Machine-learning estimates, not calculations

crystal, theory, remark, interfacial work of separation [J m-2]
P4mm PbTiO3(100)/Pna21 ZnCl2(100), ML-estimated r2SCAN+rVV10, -, 0.79
Ce(111)/litharge-type PbO(001), ML-estimated r2SCAN+rVV10, this method failed a lab check: a work of adhesion's change between two substrates, 0.7